Machine-learning estimates, not calculations

compound & system & theory & binding energy (positive if they attract) (Si_Ga(+1) + v_N(+1) → Si_Ga–v_N(+2)) [eV] \\
\hline
wurtzite GaN & complex of a Si_Ga substitution and a V_N vacancy & ML-HSE06 & -0.93 \\